Machine-learning estimates, not calculations

We ran estimated HSE06 on a complex of Cu in an interstitial position and substitutional Fe on the Al site (Cu_{i}–Fe_{Al}) in α-aluminum(III) oxide (remark: shallow levels aren't counted) and found that its (0/-) thermodynamic transition level above the valence band edge is 6.66 eV. When a complex of N in an interstitial position and a Si monovacancy (N_{i}–V_{Si}) in zincblende SiGe (long-range-ordered alloy) is calculated with ML-predicted HSE06 (remark: shallow levels aren't counted), the (-/2-) thermodynamic transition level above the valence band edge is 0.98 eV. When Nb on Ga's site next to S on O's site in β-Ga2O3 in C2/m is calculated with surrogate HSE06 (remark: shallow levels aren't counted), the (6+/4+) thermodynamic transition level above the valence band edge is 0.75 eV. We ran ML-predicted HSE06 on a complex of N in an interstitial position and Mn in an interstitial position (N_{i}–Mn_{i}) in monoclinic hafnium(IV) oxide (remark: shallow levels aren't counted) and found that its (-/2-) thermodynamic transition level above the valence band edge is 3.66 eV.